Task: estimate the ML-r2SCAN+rVV10 result for Zr (0001)/Y2BiO2 (101), fit 3 (remark: this method failed a lab check).
Answer: ideal work of separation (W_sep) 2.24 J/m2

Q: What does ML-r2SCAN with HSE06 band edges give for the point defect Sn_i in tetragonal Sr2SnO4 (space group I4/mmm) (remark: further charges may be stable)?
A: The trap level Et − Ev (1+/0) is 3.78 eV.

Q: What does ML-r2SCAN give for a (10-1)-oriented monoclinic PbO surface (space group P21/c) (from the bulk band edges)?
A: The valence band maximum below the vacuum level is 4.87 eV.

Task: estimate the ML-r2SCAN with HSE06 band edges result for HfOs/ZnSe (001) (remark: this method failed a lab check).
Answer: electron Schottky barrier 0.97 eV

Task: estimate the ML-r2SCAN result for Ba14Mg10Zn3In28Au23 (space group P3m1).
Answer: Drude plasma frequency 2.91 eV

Task: estimate the ML-r2SCAN result for La2Mn2Zn15 (space group R-3m).
Answer: compression modulus 83 GPa

Task: estimate the ML-r2SCAN result for tetragonal Mg2ZrRh4Sn (space group P4/mmm).
Answer: compression modulus 164 GPa

Q: What does ML-r2SCAN give for hexagonal SrAs2Pd6Se2 (space group P-6)?
A: The formation energy from the elements is -0.58 eV atom⁻¹.

Q: What does ML-r2SCAN+rVV10 give for Mg (10-11)/LaSe (100), fit 2 (remark: this method failed a lab check)?
A: The ideal work of separation (W_sep) is 0.92 J/m2.

Q: What does ML-r2SCAN give for trigonal CdScAsS (space group P3m1) (temperature: 300)?
A: The mean κ_lat at 300 K with no phonon–isotope scattering (r2SCAN phonon BTE) is 4.4 W/(m·K).

Q: What does ML-r2SCAN give for amorphous Si71Ba21K8 oxide (remark: a learned potential made the glass)?
A: The total dielectric constant (electronic + ionic) is 7.01.

Q: What does ML-r2SCAN with hybrid band edges give for the a-Al0.8Th0.2O0.64N0.64/InGaAs2 interface (remark: a learned potential made the glass; this method failed a lab check)?
A: The conduction band discontinuity (Al0.8Th0.2O0.64N0.64 minus InGaAs2) is 2.30 eV.